Machine-learning estimates, not calculations

I41/amd WB(001) on P63/mmc C(0001) by ML-predicted r²SCAN+rVV10 -> ideal work of separation 0.49 J/m²
film of orthorhombic AuSn4(001) on cubic LaSn3(111) by ML-predicted r²SCAN+rVV10 -> ideal work of separation 1.23 J/m²
film of tetragonal ZrO2(001) on tetragonal BiOF(001) by ML-predicted r²SCAN+rVV10 -> ideal work of separation 1.33 J/m²
P213 CoSi(110) on P63/mmc Ta4AlC3(0001) by ML-predicted r²SCAN+rVV10 -> ideal work of separation 4.05 J/m²
P63mc PbI2(0001) [4H polytype] on R-3m KHoS2(0001) by ML-predicted r²SCAN+rVV10 -> ideal work of separation 0.18 J/m²
film of cubic YP(100) on hexagonal Ru2B3(10-12) by ML-predicted r²SCAN+rVV10 -> ideal work of separation 2.24 J/m²
film of rutile IrO2(110) on orthorhombic FeB(110) by ML-predicted r²SCAN+rVV10 -> ideal work of separation 3.26 J/m²
film of zinc-blende ZnTe(110) on rhombohedral Ba3W2O9(01-12) by ML-predicted r²SCAN+rVV10 -> ideal work of separation 0.5 J/m²
film of hexagonal Ta3AlC2(0001) on hexagonal MoS2(0001) by ML-predicted r²SCAN+rVV10 (remark: this method failed a lab check: work of separation) -> ideal work of separation 2.16 J/m²
Fm-3m NdTe(100) on P42/mnm GeO2(100) by ML-predicted r²SCAN+rVV10 (remark: this method failed a lab check: work of separation) -> ideal work of separation 1.56 J/m²
film of α-MoGe2(001) on orthorhombic InS(010) by ML-predicted r²SCAN+rVV10 (remark: this method failed a lab check: work of separation) -> ideal work of separation 1.82 J/m²
film of cubic CsPbCl3(100) on orthorhombic CaTiO3(010) by ML-predicted r²SCAN+rVV10 -> ideal work of separation 0.94 J/m²
film of hexagonal V2AlC(10-10) on cubic Xe(100) by ML-predicted r²SCAN+rVV10 (remark: this method failed a lab check: work of separation) -> ideal work of separation 0.15 J/m²
Fm-3m AcH2(110) on Pnma Cr3C2(001) by ML-predicted r²SCAN+rVV10 -> ideal work of separation 1.51 J/m²
Pm-3m RuAl(100) on P213 RhSi(100) by ML-predicted r²SCAN+rVV10 -> ideal work of separation 4.73 J/m²
P42/mnm CrO2(100) on Cmcm CaAg(010) by ML-predicted r²SCAN+rVV10 -> ideal work of separation 2.94 J/m²
Fm-3m ScS(100) on Pnma SrHfO3(010) by ML-predicted r²SCAN+rVV10 (remark: this method failed a lab check: work of separation) -> ideal work of separation 0.94 J/m²
Pm-3m SrHg(110) on I4mm Pb2ZrTiO6(100) [perovskite (110)] by ML-predicted r²SCAN+rVV10 (remark: this method failed a lab check: work of separation) -> ideal work of separation 1.89 J/m²
P63/mmc Ru(0001) on R-3m TlBiS2(10-11) by ML-predicted r²SCAN+rVV10 (remark: this method failed a lab check: work of separation) -> ideal work of separation 2.04 J/m²
film of body-centered tetragonal In(101) on ZrSi2-type HfGe2(021) by ML-predicted r²SCAN+rVV10 -> ideal work of separation 1.16 J/m²
film of cubic CaSe(100) on rhombohedral KLaTe2(0001) by ML-predicted r²SCAN+rVV10 -> ideal work of separation 0.2 J/m²
Mg(0001) on Al2O3(100) (β-gallia structure) by ML-predicted r²SCAN+rVV10 (remark: this method failed a lab check: a work of adhesion's change between two substrates) -> ideal work of separation 0.33 J/m²
film of C40 TaGe2(10-10) on tetragonal Mn2Au(110) by ML-predicted r²SCAN+rVV10 -> ideal work of separation 2.53 J/m²
Pt3Sn(111) in contact with FeB-structured TiSi(001) by ML-predicted r²SCAN+rVV10 (remark: this method has passed no lab check, and failed one on pairs that react) -> ideal work of separation 3.54 J/m²
film of tetragonal Ba2PbO4(110) on α-Li3N(10-10) by ML-predicted r²SCAN+rVV10 -> ideal work of separation 1.27 J/m²
film of rhombohedral MgAl2Se4(0001) on trigonal BaMg2P2(0001) by ML-predicted r²SCAN+rVV10 -> ideal work of separation 0.31 J/m²
film of hexagonal Hf3Al3C5(0001) on tetragonal Bi2O2Te(112) by ML-predicted r²SCAN+rVV10 (remark: this method failed a lab check: work of separation) -> ideal work of separation 1.94 J/m²
film of orthorhombic BaI2(100) on tetragonal SrMoO4(001) by ML-predicted r²SCAN+rVV10 -> ideal work of separation 0.45 J/m²
P63/mmc Ru(10-10) on I4/mmm Mn2Au(001) by ML-predicted r²SCAN+rVV10 -> ideal work of separation 4.29 J/m²
film of NaTl-type LiGa(111) on hexagonal K3As(0001) by ML-predicted r²SCAN+rVV10 (remark: this method failed a lab check: work of separation) -> ideal work of separation 0.62 J/m²
film of trigonal TiSe2(0001) on orthorhombic PbBr2(001) by ML-predicted r²SCAN+rVV10 (remark: this method failed a lab check: work of separation) -> ideal work of separation 0.25 J/m²
film of rhombohedral SrSn2As2(0001) on ZrSi2-type HfGe2(010) by ML-predicted r²SCAN+rVV10 -> ideal work of separation 1.05 J/m²